Hf6BrN (R32), neutral Hf vacancy, Hf-rich by ML-r²SCAN => defect formation enthalpy ΔHf 2.76 eV
V5Ge3 (I4/mcm), neutral Ge vacancy, Ge-rich by ML-r²SCAN => defect formation enthalpy ΔHf 2.17 eV